Machine-learning estimates for possibly hypothetical materials:

Sr₂Ca₂Hf₃O₁₀ (strontium calcium hafnium oxide) (#14)
functional: ML-DFT (r2SCAN)
static dielectric constant κ: 29.4

Mg₃Zr₂O₇ (magnesium zirconium oxide) (#63)
functional: ML-PBE0
static dielectric constant κ: 31.2

Cu₂Mg₂O₃ (copper magnesium oxide) (#12)
functional: ML-PBE0
static dielectric constant κ: 8.0

Zr₂Si₃O₆(O₂) (#11)
functional: ML-r²SCAN0
static dielectric constant κ: 9.1

Mg₅V₂O₁₀ (magnesium vanadium oxide) (#14)
functional: ML-r²SCAN+U, with HSE06's ε∞
static dielectric constant κ: 8.3

YSbO₄ (#2)
functional: ML-r²SCAN0
static dielectric constant κ: 12.8

Sb2NiO4 (P42/ncm)
functional: ML-r²SCAN+U, with HSE06's ε∞
static dielectric constant κ: 10.1

Cs₂HgSnSe₄ (cesium mercury tin selenide) (#71)
functional: ML-r²SCAN and r²SCAN+rVV10
static dielectric constant κ: 9.5

AgAl₃N₂O₂ (#115)
functional: ML-DFT (r2SCAN)
static dielectric constant κ: 8.2

Na2MnSnO4 (I-42m)
functional: ML-r²SCAN+rVV10, with PBEsol+U's ε∞
static dielectric constant κ: 7.2

Zn₂Fe₃IrO₈ (zinc iron iridium oxide) (#166)
functional: ML-r²SCAN+U, with HSE06's ε∞
static dielectric constant κ: 13.9

Mg₂Cu₄Tc₃Te₃Se₇ (#216)
functional: ML-DFT (r2SCAN)
static dielectric constant κ: 12.1